amorphous Mo75Al17Hf8 oxide by ML-r2SCAN+rVV10 (remark: a learned potential made the glass) => Young's modulus 47.7 GPa
amorphous In60Sn31Si9 oxide by ML-r2SCAN+rVV10 (remark: a learned potential made the glass) => Young's modulus 109 GPa
amorphous Ni53Si47 oxynitride with 47% N by ML-r2SCAN+rVV10 (remark: a learned potential made the glass) => Young's modulus 125 GPa
a-Sr<sub>0.41</sub>Nb<sub>0.35</sub>Al<sub>0.24</sub>O<sub>1.46</sub>N<sub>0.13</sub> by ML-r2SCAN+rVV10 (remark: a learned potential made the glass) => Young's modulus 70 GPa
amorphous Ta74H21N5 at 2.251 g/cm³ by ML-r2SCAN+rVV10 (remark: a learned potential made the glass) => Young's modulus 182 GPa
a-SnO<sub>2</sub>-In<sub>2</sub>O<sub>3</sub>-Ga<sub>2</sub>O<sub>3</sub>-TiO<sub>2</sub> (28.6 mol% TiO<sub>2</sub>, 16.2 mol% In<sub>2</sub>O<sub>3</sub> and 13.6 mol% Ga<sub>2</sub>O<sub>3</sub>, balance SnO<sub>2</sub>) by ML-r2SCAN+rVV10 (remark: a learned potential made the glass) => Young's modulus 120 GPa
amorphous Nb oxide by ML-r2SCAN+rVV10 (remark: a learned potential made the glass) => Young's modulus 64 GPa
a-Se<sub>45</sub>Y<sub>32</sub>Sb<sub>23</sub> by ML-r2SCAN+rVV10 (remark: a learned potential made the glass) => Young's modulus 43.4 GPa